A fitted model's guesses for real and hypothetical materials (not simulated directly):

Formula; Symmetry; Theory; Predicted band gap [eV]
UK₃Rb₂O₆; Pna2₁; ML-DFT-HSE06; 3.7